Machine-learning estimates, not calculations

ML-predicted HSE06 predicts that Ta substituting for Hf next to a Li atom at an interstitial site in monoclinic HfO2 [P21/c] has a complex binding energy with E_F at mid-gap of -0.13 eV.

ML-predicted HSE06 predicts that the Y_Al substitutional defect and Ge at a site normally held by Al side by side in theta-Al2O3 (remark: shallow levels aren't counted) has a position of the +1/-1 level above the VBM of 5.11 eV.